{"formula": "(10-14)-oriented diniobium carbide surface", "sg": "P-3m1", "xc": "ML-r²SCAN", "surface energy σ [J/m^2]": 2.66}
{"formula": "amorphous Ca0.6Sr0.4O/WS2 monolayer", "xc": "ML-r²SCAN with hybrid band edges", "remark": "a learned potential made the glass; this method failed a lab check", "electron tunneling barrier [eV]": 2.75}
{"formula": "trigonal Pr2O3 (01-11) on an orthorhombic LaInO3 (110) substrate", "xc": "ML-r²SCAN+rVV10 with HSE06 band edges", "remark": "4f levels left out", "valence band offset ΔE_v (positive if lower in LaInO3) [eV]": 0.15}
{"formula": "film of RhPb on Si (111), with S segregation", "xc": "ML-r²SCAN", "interface energy [J/m^2]": -0.65}
{"formula": "Ca6Y9Nb6O22", "sg": "R-3m", "xc": "ML-r²SCAN", "estimated band gap [eV]": 0.00}
{"formula": "a-(K2O)0.282(SiO2)0.473(Na2O)0.137(P2O5)0.107", "xc": "ML-r²SCAN+rVV10", "remark": "a learned potential made the glass", "formation energy [eV/atom]": -2.58}
{"formula": "(010)-oriented holmium niobate surface", "sg": "C2/c", "case": "from the bulk band edges", "xc": "ML-HSE", "remark": "4f levels left out", "VBM depth below vacuum [eV]": 8.52}
{"formula": "CoSmF5", "sg": "C2/c", "case": "T/K = 300", "xc": "ML-r²SCAN+U", "isotopically pure κ_ph [W/(m K)]": 2.36}
{"formula": "a-(Al2O3)0.316(SrO)0.566(ZrO2)0.118", "xc": "ML-r²SCAN+rVV10", "remark": "a learned potential made the glass", "formation energy [eV/atom]": -3.29}
{"formula": "interface of GaAs0.5625P0.4375 with In0.5Al0.5As on GaAs(110)", "xc": "ML-HSE06 + spin-orbit coupling", "remark": "this method failed a lab check", "valence band offset ΔE_v (positive if lower in In0.5Al0.5As) [eV]": -0.11}
{"formula": "In3Pa5Mg3Th5", "sg": "P-6", "xc": "ML-r²SCAN", "compression modulus [GPa]": 68}
{"formula": "ordered ThSb0.5As0.5", "sg": "P6_3/mmc", "xc": "ML-r²SCAN", "estimated band gap [eV]": 0.00}